Learned estimates of DFT results for known or invented materials (not calculations)

At the ML-r²SCAN+rVV10 with HSE06 band edges level, trigonal SiO₂(10-10)/BAsO₄(100) shows a valence band offset ΔE_v (positive if lower in BAsO₄) of -0.15 eV.
At the ML-r²SCAN+rVV10 with HSE06 band edges level, Cmce Bi2TeO6(010) on Cmc21 Ca3Ti2O7(100) shows a valence band offset ΔE_v (positive if lower in Ca₃Ti₂O₇) of 0.43 eV.
At the ML-r²SCAN+rVV10 with HSE06 band edges level, MgF₂(100)/ScCl₃(0001) shows a valence band offset ΔE_v (positive if lower in ScCl₃) of -2.70 eV.
At the ML-r²SCAN+rVV10 with HSE06 band edges level, Ba₂CaWO₆(110)/InGaSb₂(100) [zincblende (110)] shows a valence band offset ΔE_v (positive if lower in InGaSb₂) of -3.25 eV.
According to ML-r²SCAN+rVV10 with HSE06 band edges, orthorhombic BaTiO₃(100)/CaMg₂Sb₂(10-11) has a valence band offset ΔE_v (positive if lower in CaMg₂Sb₂) of -3.67 eV.
According to ML-r²SCAN+rVV10 with HSE06 band edges, cubic CdSe(110)/La₃TaO₇(001) has a valence band offset ΔE_v (positive if lower in La₃TaO₇) of 1.33 eV.
According to ML-r²SCAN+rVV10 with HSE06 band edges, Cu₂GeS₃(010)/NaCl(100) has a valence band offset ΔE_v (positive if lower in NaCl) of 2.95 eV.
At the ML-r²SCAN+rVV10 with HSE06 band edges level, Pm-3m ScF3(110) on Fm-3m CdO(100) shows a valence band offset ΔE_v (positive if lower in CdO) of -3.37 eV.
According to ML-r²SCAN+rVV10 with HSE06 band edges, WSe₂(0001)/Al₄C₃(0001) has a valence band offset ΔE_v (positive if lower in Al₄C₃) of -0.34 eV.
According to ML-r²SCAN+rVV10 with HSE06 band edges, Ge₂Sb₂Te₅(0001)/CuGaS₂(110) has a valence band offset ΔE_v (positive if lower in CuGaS₂) of 0.63 eV.
At the ML-r²SCAN+rVV10 with HSE06 band edges level, SrZn₂As₂(10-11)/Si(111), fit 4 shows a valence band offset ΔE_v (positive if lower in Si) of 0.16 eV.
According to ML-r²SCAN+rVV10 with HSE06 band edges, BeSe(110)/Si(110) has a valence band offset ΔE_v (positive if lower in Si) of -1.36 eV.
At the ML-r²SCAN+rVV10 with HSE06 band edges level, RbGeI₃(110)/CuInS₂(101) shows a valence band offset ΔE_v (positive if lower in CuInS₂) of 0.64 eV.
At the ML-r²SCAN+rVV10 with HSE06 band edges level, F-43m GaP(110) on Fddd Ag2SO4(001) shows a valence band offset ΔE_v (positive if lower in Ag₂SO₄) of 1.60 eV.
At the ML-r²SCAN+rVV10 with HSE06 band edges level, As₂SO₆(001)/BeO(10-10) shows a valence band offset ΔE_v (positive if lower in BeO) of 0.11 eV.
According to ML-r²SCAN+rVV10 with HSE06 band edges, TiS₂(0001)/LaAsTe(001) has a valence band offset ΔE_v (positive if lower in LaAsTe) of -0.20 eV.
At the ML-r²SCAN+rVV10 with HSE06 band edges level, SrNb₂O₆(010)/hexagonal BN(0001) shows a valence band offset ΔE_v (positive if lower in BN) of -1.15 eV.
According to ML-r²SCAN+rVV10 with HSE06 band edges, InAs(110)/MgSe(100) has a valence band offset ΔE_v (positive if lower in MgSe) of 0.83 eV.
According to ML-r²SCAN+rVV10 with HSE06 band edges, F-43m AlAs(110) on P4/ncc Sr3SiO5(101) has a valence band offset ΔE_v (positive if lower in Sr₃SiO₅) of 2.19 eV.
According to ML-r²SCAN+rVV10 with HSE06 band edges, Dy₂O₃(110)/CuInSe₂(101) (remark: 4f levels left out) has a valence band offset ΔE_v (positive if lower in CuInSe₂) of -2.09 eV.
According to ML-r²SCAN+rVV10 with HSE06 band edges, Ca₄P₂O(101)/PtP₂(110) has a valence band offset ΔE_v (positive if lower in PtP₂) of -0.17 eV.
According to ML-r²SCAN+rVV10 with HSE06 band edges, InTaO₄(110)/Mg₃NF₃(100) has a valence band offset ΔE_v (positive if lower in Mg₃NF₃) of -1.42 eV.
At the ML-r²SCAN+rVV10 with HSE06 band edges level, R3m InSe(0001) on P21/c HfO2(11-1) shows a valence band offset ΔE_v (positive if lower in HfO₂) of 2.07 eV.
According to ML-r²SCAN+rVV10 with HSE06 band edges, C2/m PaOBr3(001) on F-43m SiGe(110) has a valence band offset ΔE_v (positive if lower in SiGe) of -2.13 eV.